Calculated results with some random noise added

When a nearest-neighbor Ga_Ti–V_O pair in rutile TiO₂ (P4₂/mnm, No. 136) is calculated with approximate HSE06 hybrid DFT (remark: sensitive to the host's soft mode), the (+2/+1) level's depth below the conduction band minimum is 3.38 eV.
When a nearest-neighbor Li_Ga–Fᵢ pair in α-GaN is calculated with approximate HSE06 hybrid DFT (remark: Li_Ga–F_i can rearrange into a lower defect), the (-2/-3) level's depth below the conduction band minimum is 0.76 eV.
We ran approximate HSE06 hybrid DFT on a nearest-neighbor Sb_Si–Zn_Si pair in c-Si (remark: at or just beyond a band edge in HSE06) and found that its (+1/0) level's depth below the conduction band minimum is 0.9 eV.
We ran approximate HSE06 hybrid DFT on Al on Zr's site next to N on O's site in monoclinic ZrO2 (P21/c) (remark: Al_Zr–N_O(+6) has rearranged away from the named sites; Al_Zr–N_O(+6) may not be converged; Al_Zr–N_O(+4) has rearranged away from the named sites) and found that its (+6/+4) level's depth below the conduction band minimum is 4.27 eV.
We ran approximate HSE06 hybrid DFT on a nearest-neighbor Hf_Al–N_O pair in corundum (Al₂O₃) (remark: Hf_Al–N_O(+4) may not be converged) and found that its (+4/+2) level's depth below the conduction band minimum is 7.51 eV.
When a nearest-neighbor V_C–V_C pair in zinc-blende SiC is calculated with approximate HSE06 hybrid DFT, the (+4/+3) level's depth below the conduction band minimum is 1.73 eV.
When B on Si's site next to interstitial H in beta-Si3N4 (P63/m) is calculated with approximate HSE06 hybrid DFT, the (0/-2) level's depth below the conduction band minimum is 1.18 eV.
When C on B's site next to a vacancy of N in BN (F-43m) is calculated with approximate HSE06 hybrid DFT (remark: C_B–v_N(-2) can rearrange into a lower defect; the host may rearrange around C_B–v_N(-2); C_B–v_N can rearrange into a lower defect), the (0/-2) level's depth below the conduction band minimum is 1.05 eV.
We ran approximate HSE06 hybrid DFT on the Sn_Hf defect in monoclinic HfO₂ (P2₁/c, No. 14) and found that its (0/-2) level's depth below the conduction band minimum is 1.09 eV.
We ran approximate HSE06 hybrid DFT on As on Si's site next to interstitial F in alpha-quartz SiO2 (P3221) (remark: the host may rearrange around As_Si–F_i(-2)) and found that its (0/-2) level's depth below the conduction band minimum is 2.18 eV.
We ran approximate HSE06 hybrid DFT on B on Mg's site next to a vacancy of Mg in MgO (Fm-3m) (remark: at or just beyond a band edge in HSE06) and found that its (-1/-3) level's depth below the conduction band minimum is -0.21 eV.
We ran approximate HSE06 hybrid DFT on a nearest-neighbor Ge_Al–Ti_Al pair in wurtzite AlN and found that its (+1/-1) level's depth below the conduction band minimum is 1.61 eV.